Rough figures, taken from calculations and perturbed at random.

[approximate HSE06] The binding energy (positive if they attract) (between neutral defects) for a Mg substitutional on Hf neighboring a Ti substitutional on Hf in ferroelectric orthorhombic hafnium dioxide (remark: the host may rearrange around Mg_Hf–Ti_Hf(0); the host may rearrange around Mg_Hf(0)) is about 0.5 eV.
If you need the binding energy (positive if they attract) (between neutral defects) for Ge on Y's site next to Ge on Y's site in cubic Y2O3 (Ia-3), approximate HSE06 gives about 2.0 eV.
With the approximate r2SCAN with HSE06 band edges functional, the hole barrier for W on c-BN(110) (remark: this method failed its lab check) works out to 2.41 eV.
Based on approximate HSE06 + SOC, the hole barrier from the first layer into the second for In0.8125Ga0.1875P/Zn0.625Cd0.375Se on InP(110) is estimated at about 0.38 eV.
Method: approximate HSE06; property: energy relative to the main interface site (in place of Si, in the first atomic layer of Si); structure: C in place of Ge or Si at the interface of Si0.75Ge0.25 on Si(110) (1.19×10¹⁴ per cm²) (remark: the alloy is an ordered stand-in); value: 0.0 eV.
For an interfacial Mg impurity occupying the Al, Ga or In site in the In0.5Al0.5P-on-In0.5Ga0.5P(001) heterostructure (1.55×10¹⁴ per cm²), we find the approximate r2SCAN partition energy (inside In0.5Al0.5P less inside In0.5Ga0.5P) to be about 0.1 eV.
